# Neural-network predictions for real and hypothetical materials (not first-principles results)

[ML-r2SCAN+rVV10 with HSE06 band edges] Mg3Te2Se (Cc), Mn on Mg's site (remark: further charges may be stable): (+1/0) CTL above the VBM = 0.17 eV
[ML-r2SCAN] magnesium tantalum ruthenium oxide Mg4Ta2Ru3O12 (Immm): total (electronic + ionic) dielectric constant = 15.8
[ML-r2SCAN+rVV10] TiN(001) on HfO2(110) (polar orthorhombic hafnia structure) (remark: this method failed a lab check): W_sep = 1.57 J/m^2
[ML-r2SCAN] La-Mg-Au-Zn compound LaMgAuZn (F-43m): ΔHf = -0.50 eV/atom
[an ML model of the study of a defect (r2SCAN+rVV10, against HSE06's band edges, with one trapped carrier's self-interaction removed)] copper aluminum sulfide CuAlS2 (Pmc2_1), Al-site Cd (remark: further charges may be stable): defect formation energy (DFE) with EF at the center of the band gap, under defect-favoring growth conditions = -0.12 eV
[ML-r2SCAN] Ca4PtIn (C2/c): plasma frequency ωp = 2.50 eV
[ML-r2SCAN with HSE06's shift] amorphous 63.9Ta2O5-36.1ZrO2 (mol%) (remark: a learned potential made the glass; this method failed a lab check): estimated optical gap E_opt from Tauc extrapolation = 4.70 eV
[ML-r2SCAN with HSE06 band edges] CdZn4Se5 (R3m), interstitial Se (remark: further charges may be stable): (+1/0) CTL above the VBM = 0.28 eV
[ML-r2SCAN+rVV10 with HSE06 band edges] trigonal MgI2 (0001) on top of orthorhombic ZrGeTe4 (010): valence band lineup (MgI2 measured from ZrGeTe4) = -2.05 eV
[ML-r2SCAN] Ac2Ag2SeSO2 (P4/nmm): effective mass of a hole (m*h) = 0.75 mₑ
[ML-r2SCAN] Ga4N2SeS2 (P6_3), 300 K: phonon thermal conductivity of the isotopically pure crystal = 17.6 W/mK
[ML-r2SCAN] europium erbium sulfide EuEr2S4 (I-4c2) (remark: without LO-TO splitting): ω_max(Γ) = 314 cm-1
[ML-r2SCAN+rVV10] amorphous Ge28Ga21As12Se39 (remark: a learned potential made the glass): ρ = 4.91 g cm⁻³
[ML-r2SCAN] La-Al-Ga-Rh compound LaAl5Ga4Rh (P2_13): estimated band gap Eg = 0.00 eV
[ML-r2SCAN+rVV10 with HSE06 band edges] Fm-3m LuS(100) on Pnma CaSnO3(010) (remark: this method failed a lab check): n-type Schottky barrier = -0.07 eV
[ML-r2SCAN+rVV10] amorphous Ta80Pb16Bi4 oxide (remark: a learned potential made the glass): ρ = 7.77 g cm⁻³
[ML-r2SCAN+rVV10] CaI2 (P-3m1), (0001) surface, from the bulk band edges: IP = 6.80 eV
[ML-r2SCAN] BaIr2P2 (I4/mmm): average linear thermal expansion coefficient at 300 K = 11.1 10⁻⁶/K
[ML-r2SCAN] Mg-Au-Zn compound Mg2Au9Zn (Cmce): ΔHf = -0.29 eV/atom
[ML-r2SCAN] barium cerium ruthenium oxide Ba2CeRuO6 (C2/m): estimated band gap Eg = 0.20 eV
[ML-HSE06] PrOCl (P4/nmm), O-site N (remark: further charges may be stable; 4f levels left out): (0/−1) CTL above the VBM = 2.17 eV
[ML-r2SCAN, quasi-harmonic to first order] TaCrC2 (R-3m): mean linear thermal expansion coefficient at 300 K from r2SCAN = 5.5 10⁻⁶/K
[ML-r2SCAN+rVV10] 1L Bi2Se3 contacted by IrO2 (110): work of separation without relaxation = 1.09 J/m^2
[ML-r2SCAN with HSE06 band edges] barium hafnium nitride BaHfN2 (P4/nmm), Hf-site Nb (remark: further charges may be stable): (+1/0) CTL above the VBM = 2.16 eV